Estimates from a network trained on simulations for known or invented materials

formula, symmetry, case, method, result
SbTe4, P2_1/c, -, ML-r2SCAN+rVV10, energy of formation 0.0 eV per atom
MgBe2Zn6Si2Sn4S21, P-42_1m, -, ML-r2SCAN meta-GGA, static permittivity 9
YOCl, R-3m, at 300 kelvin, ML-r2SCAN meta-GGA, isotopically pure lattice thermal conductivity 11 W/(m K)
OsSi2P4, C2, -, ML-r2SCAN meta-GGA, electronic permittivity by r2SCAN 15